According to ML-r²SCAN+rVV10, a cubic SrF<sub>2</sub>(111)/rhombohedral CdCN<sub>2</sub>(11-20) stack has a minimum atom–atom distance between film and substrate of 2.30 Å. According to ML-r²SCAN+rVV10, a η′-Cu<sub>6</sub>Sn<sub>5</sub>(100)/γ-AgI(110) stack has a minimum atom–atom distance between film and substrate of 2.61 Å. At the ML-r²SCAN+rVV10 level, a cubic TiRu(110)/cubic FeCo(110) stack shows a minimum atom–atom distance between film and substrate of 2.50 Å. According to ML-r²SCAN+rVV10, a trigonal MgI<sub>2</sub>(0001)/half-Heusler TaRuSb(100) stack has a minimum atom–atom distance between film and substrate of 3.00 Å.